Ag₂Cd₃P₁₀ (space group R3m), Cd self-interstitial (Cdᵢ), growth conditions most conducive to defect formation by ML-r2SCAN+rVV10 with HSE06 band edges (remark: further charges may be stable) → formation energy with Fermi level in mid gap 1.71 eV
Al₆Ga₄Co₁₂Ag₂Pd₃ (space group Pmm2) by ML-r²SCAN → phonon-limited resistivity at 300 K 13.1 μΩ cm
(Be,Y)Ox-inserted amorphous SiO₂/HfO₂ at a cation dose of 3.6×10¹⁴ cm⁻² (50% Be, 50% Y) by ML-r²SCAN (remark: a learned potential made the glass; this method failed a lab check; the HfO2 is largely crystalline) → threshold shift -0.192 V
Y₄PaTe₂Se (space group P2/m) by ML-r2SCAN+rVV10 → formation energy -1.26 eV per atom
lithium hydride (space group Pm3̄m) by ML-r2SCAN+rVV10 → formation energy -0.39 eV per atom
CaLa2AsN (space group Amm2) by ML-r2SCAN+rVV10 → formation energy -1.33 eV per atom
amorphous Al48Si45B7 oxide by ML-r2SCAN+rVV10 (remark: a learned potential made the glass) → formation energy -3.01 eV/atom
FeInO₃ (space group P6₃/mmc), (101̄0) face, from the bulk band edges by ML-HSE06 → ionization energy 6.53 eV